Estimates, from a fitted model

Columns: ML-estimated forbidden gap [eV]; ML-estimated rigidity modulus [GPa]; ML-estimated bulk modulus [GPa]
SnCo0.1V1.9O7 | 2.41, 34.0, 65
Ag2 Ho2 Se6 Si1 | 1.98, 24.3, 57
Rb2Tm2AgBiI12 | 2.20, 6.6, 13.7
Cl4 Os1 | 1.52, 8.1, 14.0
SiS$_{1.96}$Zr$_{0.04}$ | 3.05, 10.4, 17.2
Cu$_{0.05}$Co$_{0.95}$O (Fm$\bar{3}$m) | 2.63, 63, 176
Ba2 H8 O8 Pb1 | 3.48, 18.4, 36.8
KSn2P3 | 1.35, 20.0, 34.7
CsEuP$_{3.9}$Hf$_{0.1}$O$_{12}$ | 3.29, 27.6, 43.3
C3 Ga6 N2 (R3m) | 1.44, 93, 148
Na$_{1.94}$K$_{0.06}$H$_3$C$_3$N$_3$O$_4$ | 5.01, 13.2, 24.8
Ag2 Eu1 Ge1 Se4 | 1.76, 15.2, 40.2
Ba3 O16 P4 Pr2 (P2$_1$/c) | 6.86, 40.6, 81
I1 O1 Y1 (P4/nmm) | 4.66, 23.5, 37.3
Cu2 O5 Pr2 | 1.62, 58, 119
Ga$_{0.1}$In$_{0.9}$N | 1.12, 61, 135
Eu3 Na6 P4 S16 (R3m) | 2.42, 14.1, 30.1
Bi2 Mn2 Sr1 | 0.22, 21.1, 37.1
NaNb2AsTe10 | 0.56, 14.2, 27.8
Sr2ZnGe1.96Si0.04O7 | 5.04, 38.1, 91
BaIr$_4$Rh$_{0.1}$Sn$_{1.9}$Ge$_4$ | 0.39, 61, 137
Al$_2$FeS$_{3.69}$Se$_{0.31}$ | 1.96, 28.2, 59
Au1 F4 Sb4 | 1.66, 13.3, 29.7
Cl1 Gd1 O2 Sr1 | 5.43, 40.5, 80